Crystal & Theory & Remark & Ideal work of separation [J m-2] \\
\hline
tetragonal Ba$_2$SnO$_4$ (001) on orthorhombic BiF$_3$ (010) & ML-r2SCAN+rVV10 & this method failed a lab check & 0.83 \\
orthorhombic Mo$_2$C (010) on hexagonal PtSb (10$\bar{1}$0) & ML-r2SCAN+rVV10 & this method failed a lab check & 2.60 \\
trigonal La$_2$O$_3$ (0001) on rock-salt NdSb (100) & ML-r2SCAN+rVV10 & this method failed a lab check & 0.88 \\
rhombohedral PdCoO$_2$ (0001) on tetragonal CdSnAs$_2$ (110) & ML-r2SCAN+rVV10 & this method failed a lab check & 3.16 \\
P63/mmc WSe2(0001) on Pnma NdBO3(100), fit 2 & ML-r2SCAN+rVV10 & this method failed a lab check & 0.39 \\
orthorhombic CsS (011) on β-BeO$_2$H$_2$ (001) & ML-r2SCAN+rVV10 & this method failed a lab check & 0.26 \\
Aea2 Si2CN4(100) on Fm-3m SrSe(100), fit 2 & ML-r2SCAN+rVV10 & this method failed a lab check & 0.73 \\
F-43m ZnS(110) on P21/c NdPO4(001) & ML-r2SCAN+rVV10 & this method failed a lab check & 0.61 \\
A15 Nb$_3$Te (110) on hexagonal AlN (10$\bar{1}$0) & ML-r2SCAN+rVV10 & this method failed a lab check & 3.06 \\
cubic ZnSe (111)A on anti-bixbyite Mg$_3$P$_2$ (110) & ML-r2SCAN+rVV10 & this method failed a lab check & 1.15 \\
Pm-3m PrCd(110) on Fm-3m NaF(100) & ML-r2SCAN+rVV10 & this method failed a lab check & 0.44 \\
Pm-3m RuAl(110) on Fm-3m Ag(100), fit 3 & ML-r2SCAN+rVV10 & this method failed a lab check & 2.76 \\
WC-type ZrTe (10$\bar{1}$1) on orthorhombic PdP$_2$O$_6$ (010) & ML-r2SCAN+rVV10 & this method failed a lab check & 2.17 \\
bcc Na (110) on cubic LiZn (100) & ML-r2SCAN+rVV10 & this method failed a lab check & 0.82 \\
tetragonal MgF$_2$ (100) on C15 YPt$_2$ (111) & ML-r2SCAN+rVV10 & this method failed a lab check & 1.35 \\
tetragonal Ta$_2$Si (101) on cubic YH$_2$ (111), fit 2 & ML-r2SCAN+rVV10 & this method failed a lab check & 2.26 \\